NiZn2N3 (C2/m) by ML-DFT-r2SCAN => E_f 0.10 eV atom⁻¹
BaCa2Cu3H9S9Cl3 (P21/m), (001) surface, from the bulk band edges by ML-r2SCAN+rVV10 => E_vac − E_VBM 5.51 eV